Surrogate-model predictions

Within ML-estimated r2SCAN+rVV10, the Zr (0001)/Mo5Si3 (110) interface is found to have a work of separation of 4.04 J/m².